ML estimates for materials that may not exist (not calculations)

1. amorphous Zn62Ge21Te17 oxide: ML-r2SCAN+rVV10 (remark: a learned potential made the glass) volumetric mass density 5.3 g/cm^3
2. interface between CaAu5 and GaAs(001): ML-DFT-r2SCAN interfacial energy γ 0.2 J m⁻²
3. monoclinic lanthanum aluminum gallium arsenide La8AlGa7As8 (Cm, no. 8): ML-r2SCAN+rVV10 elastic shear modulus 41 GPa
4. monoclinic Ag2MgGeTeS3 (Cm, no. 8), Ag vacancy defect (VAg), in the growth limit that most favours this defect: ML-r2SCAN with HSE06 band edges (remark: further charges may be stable) defect formation enthalpy with the Fermi energy at midgap 0.1 eV